## GaN with an a-Si0.8Al0.2O1.63N0.18 overlayer
ML-r2SCAN with hybrid band edges results
remark: a learned potential made the glass; this method failed a lab check
electron barrier: 3.79 eV

## 4H-SiC with an a-In0.6Y0.4O0.91N0.39 overlayer
ML-r2SCAN with hybrid band edges results
remark: a learned potential made the glass; this method failed a lab check
electron barrier: -1.84 eV

## monolayer MoSe2 with an a-B0.6Mg0.4O1.3 overlayer
ML-r2SCAN with hybrid band edges results
remark: a learned potential made the glass; this method failed a lab check
electron barrier: 2.88 eV

## GaN with an a-Si0.7Y0.3O1.13N0.48 overlayer
ML-r2SCAN with hybrid band edges results
remark: a learned potential made the glass; this method failed a lab check
electron barrier: 2.64 eV